ML estimates for materials that may not exist

## In₃Ru₂Ce₃ in C2/m
ML-r²SCAN results
interband ε2 (5 eV): 8.5